TiMnRuSb [F-43m] / ML-r²SCAN+rVV10 / electron effective mass 0.84 electron masses
SrLa2Ti4V2O17 [C2/m] / ML-r²SCAN / electron effective mass 1.13 electron masses
monoclinic cesium potassium mercury antimonide Cs$_{2}$K$_{2}$HgSb$_{2}$ [P2$_{1}$/c, No. 14] / ML-r²SCAN+rVV10 / electron effective mass 0.37 electron masses
orthorhombic Cu$_{2}$VO$_{3}$(AsO$_{4}$) [Pbcn, No. 60] / ML-r²SCAN / electron effective mass 8.1 electron masses